Machine-learning estimates, not calculations

At the ML-r²SCAN+rVV10 level, K2SiF6 (110) [Fm-3m]/PrScO3 (100) [Pnma] shows an interface separation energy of 0.75 J m-2.
According to ML-r²SCAN+rVV10, P6/mmm TaB2(10-11) on P-3m1 CaCd2As2(0001) (remark: this method failed a lab check: work of separation) has an interface separation energy of 1.2 J m-2.
At the ML-r²SCAN+rVV10 level, Nb5Se4 (110) [I4/m]/Rh2P (111) [Fm-3m] shows an interface separation energy of 1.68 J m-2.
According to ML-r²SCAN+rVV10, LiGa (111) [Fd-3m]/TaO2 (110) [P4_2/mnm] has an interface separation energy of 1.23 J m-2.
At the ML-r²SCAN+rVV10 level, Ba2CaWO6 (110) [I4/m]/SrS (100) [Fm-3m] shows an interface separation energy of 1.32 J m-2.
At the ML-r²SCAN+rVV10 level, Ti-terminated Ti2AlC (0001) covered by Au (111) (remark: this method has passed no lab check, and failed one on pairs that react) shows a work of interfacial separation per unit area of 4.29 J m-2.
At the ML-r²SCAN+rVV10 level, Co (10-11) [P6_3/mmc]/MnIr (101) [P4/mmm] shows an interface separation energy of 4.67 J m-2.
According to ML-r²SCAN+rVV10, P6222 TaGe2(10-10) on I-42d ZnGeAs2(110) (remark: this method failed a lab check: work of separation) has an interface separation energy of 1.59 J m-2.
According to ML-r²SCAN+rVV10, Fm-3m TiN(100) on Pnma SrHfO3(101) (remark: this method failed a lab check: work of separation) has an interface separation energy of 2.33 J m-2.
At the ML-r²SCAN+rVV10 level, HfTe5 (010) [Cmcm]/PdTe (10-11) [P6_3/mmc] shows an interface separation energy of 0.53 J m-2.
According to ML-r²SCAN+rVV10, I4/mmm Pa(101) on I4/mcm Nb5Ge3(101) has an interface separation energy of 3.71 J m-2.
According to ML-r²SCAN+rVV10, Ir2P (110) [Fm-3m]/V3Si (110) [Pm-3n] has an interface separation energy of 5.33 J m-2.
According to ML-r²SCAN+rVV10, MoN-terminated MoN (11−20) covered by Zn (0001) (remark: this method has passed no lab check, and failed one on pairs that react) has a work of interfacial separation per unit area of 2.08 J m-2.
At the ML-r²SCAN+rVV10 level, TbN (100) [Fm-3m]/SiO2 (001) [P4_12_12] shows an interface separation energy of 2.91 J m-2.
According to ML-r²SCAN+rVV10, Ni3N (0001) [P6_322]/TiTc (111) [Pm-3m] has an interface separation energy of 5.18 J m-2.
According to ML-r²SCAN+rVV10, LaNi2 (111) [Fd-3m]/TaB2 (0001) [P6/mmm] has an interface separation energy of 4.01 J m-2.
According to ML-r²SCAN+rVV10, Hf5Si3 (0001) [P6_3/mcm]/K2O (111) [Fm-3m] (remark: this method failed a lab check: work of separation) has an interface separation energy of 2.17 J m-2.
According to ML-r²SCAN+rVV10, Hf2Si (211) [I4/mcm]/HoS (100) [Fm-3m] has an interface separation energy of 1.73 J m-2.
At the ML-r²SCAN+rVV10 level, LaRu2 (100) [Fd-3m]/SiS2 (110) [Ibam] (remark: this method failed a lab check: work of separation) shows an interface separation energy of 1.6 J m-2.
According to ML-r²SCAN+rVV10, Zr (10-10) [P6_3/mmc]/LuRh2 (110) [Fd-3m] has an interface separation energy of 4.44 J m-2.
According to ML-r²SCAN+rVV10, Sr2SnS4 (100) [Ama2]/GeTe (110) [Fm-3m] has an interface separation energy of 0.45 J m-2.
According to ML-r²SCAN+rVV10, TiAl (001) [P4/mmm]/AuSn4 (001) [Ccce] has an interface separation energy of 3.23 J m-2.
According to ML-r²SCAN+rVV10, Pnma NiGe(001) on P63/mmc Ru(0001) has an interface separation energy of 3.4 J m-2.
At the ML-r²SCAN+rVV10 level, LaPb3 (110) [Pm-3m]/GaSb (110) [F-43m] (remark: this method failed a lab check: work of separation) shows an interface separation energy of 0.99 J m-2.
According to ML-r²SCAN+rVV10, Pmmn RuB2(110) on P31c Si3N4(10-10) (remark: this method failed a lab check: work of separation) has an interface separation energy of 2.46 J m-2.
According to ML-r²SCAN+rVV10, PtCoO2 (01-12) [R-3m]/Ta2Te3 (20-1) [C2/m] has an interface separation energy of 0.83 J m-2.
According to ML-r²SCAN+rVV10, MoC (10−11) covered by Mo (110) (remark: this method has passed no lab check, and failed one on pairs that react) has a work of interfacial separation per unit area of 4.53 J m-2.
According to ML-r²SCAN+rVV10, PbTe (110) [Fm-3m]/CaBr2 (110) [Pnnm] has an interface separation energy of 0.3 J m-2.
According to ML-r²SCAN+rVV10, TaB (010) [Cmcm]/KAlF4 (001) [P4/mbm] (remark: this method failed a lab check: work of separation) has an interface separation energy of 0.33 J m-2.
According to ML-r²SCAN+rVV10, Ta (111) [Im-3m]/Sr2NI (0001) [R-3m] (remark: this method failed a lab check: work of separation) has an interface separation energy of 0.64 J m-2.
According to ML-r²SCAN+rVV10, Pb (111) [Fm-3m]/SrPd5 (11-21) [P6/mmm] has an interface separation energy of 2.34 J m-2.
According to ML-r²SCAN+rVV10, Y5Ge3 (0001) [P6_3/mcm]/GaSb (111)A [F-43m] (remark: this method failed a lab check: work of separation) has an interface separation energy of 2.17 J m-2.